ML-r²SCAN gives the (101) monoclinic Cu5GeAsS7 surface (P21) a surface energy of 0.35 J/m².
ML-r2SCAN+rVV10 predicts that amorphous Si16.2La14.5Al11.9O28.7N28.7 (remark: a learned potential made the glass) has a density of 4.46 g/cm³.
ML-r²SCAN predicts that NbH2 on AlGaN2(10-10) has an interface energy of 1.24 J/m².
ML-r²SCAN gives triclinic CeZr3O8 (P-1) a static dielectric constant of 24.4.
ML-r²SCAN predicts that the (110) monoclinic LaGdTi2O7 surface (C2/m) has a surface energy of 1.11 J/m².
ML-r2SCAN+rVV10 predicts that SrSe(100)/Y2Ti2O7(110) (remark: this method failed a lab check) has a work of separation of 0.57 J/m².
ML-r2SCAN+rVV10 gives VB2(10-11)/body-centered cubic W(100), coincidence cell 3 (remark: this method failed a lab check) a work of separation of 5.07 J/m².
ML-HSE06 predicts that N on Sb's site in YNiSb (F-43m) (remark: further charges may be stable) has a transition level above valence band (+1/0) of 0.02 eV.
ML-r²SCAN predicts that orthorhombic Hf5MnSb3 (Cmcm) has a bulk modulus of 113 GPa.
ML-r2SCAN+D3 gives amorphous Se-Ge-As (36 at.% Ge and 20 at.% As, balance Se) (remark: a learned potential made the glass) a formation energy of -0.08 eV/atom.
ML-r²SCAN predicts that amorphous Sr38Al34Si28 oxide (remark: a learned potential made the glass) has a static dielectric constant of 8.9.
ML-HSE06 gives triclinic Cd4Co2Si3Hg2Se9 (P-1) a predicted band gap of 1.69 eV.
ML-r2SCAN+rVV10 gives RbBaVSe4 (P21/m) a formation energy of -1.47 eV per atom.
ML-r²SCAN gives Na3Cl2F (I4/mmm) a hole mass of 3.4 m_e.
ML-r2SCAN with HSE06 band edges gives hydrogen in an interstitial position in cubic PtN2 (Pa-3) (remark: further charges may be stable) a transition level above valence band (+1/0) of 1.40 eV.
ML-r2SCAN+rVV10 gives the (10-11) trigonal La3N2 surface (P-3m1) a surface energy of 0.90 J/m².
ML-r²SCAN predicts that TaSi3 on amorphous Al2O3 (remark: a learned potential made the glass) has a unrelaxed work of separation of 1.32 J/m².
an ML model of a learned potential predicts that amorphous Si32.5Al2.8O55.6N9.1 has a density of 2.38 g/cm³.
ML-r2SCAN+rVV10 predicts that amorphous indium tin aluminum oxide (In0.62Sn0.31Al0.07O1.655) (remark: a learned potential made the glass) has a density of 6.59 g/cm³.
ML-r2SCAN+rVV10 with HSE06 band edges predicts that an Ag(110) contact on AlN(10-10) (remark: this method failed a lab check) has an electron barrier of 3.10 eV.
ML-r²SCAN predicts that orthorhombic CsGaTe2 (Pna21) has a static dielectric constant of 8.9.
ML-r2SCAN+rVV10 gives triclinic TlPSeS2 (P1) a hole mass of 1.22 m_e.
ML-r2SCAN+rVV10 gives amorphous (Te0.68Si0.23Ge0.09)O2 (remark: a learned potential made the glass) a formation energy of -1.55 eV/atom.
ML-r²SCAN gives the (11-20) trigonal CaZnTeSe surface (P3m1) an adsorption energy of N by r2SCAN of 1.56 eV.
ML-r²SCAN gives Ga and Ba on each other's sites in BaGa4Ge3 (Pmmn) (charge: 0) an energy to exchange two nearby atoms of 2.35 eV.
ML-r2SCAN with hybrid band edges gives amorphous Sc0.5Ge0.5O1.07N0.46 on 4H-SiC (remark: a learned potential made the glass; this method failed a lab check) an electron barrier of 0.22 eV.
ML-HSE06 gives orthorhombic C2H7KO4S2 (Pna21) a predicted band gap of 6.08 eV.
ML-r²SCAN gives AlSi in contact with a-HfO2 (remark: a learned potential made the glass) a unrelaxed work of separation of 2.45 J/m².
an ML model of a learned potential predicts that amorphous Si56Al44 oxide has a density of 2.42 g/cm³.
ML-r2SCAN with HSE06 band edges gives an antimony-on-tin substitution in monoclinic BaSn(PO4)2 (C2/m) (optimal growth conditions for forming the defect) (remark: further charges may be stable) a formation energy with Fermi level in mid gap of 0.12 eV.
ML-r²SCAN gives tetragonal KRbMg2P2 (P4mm) an electron effective mass of 0.255 electron masses.
ML-r²SCAN predicts that orthorhombic Mg11In13 (Cmmm) has a predicted band gap of 0.00 eV.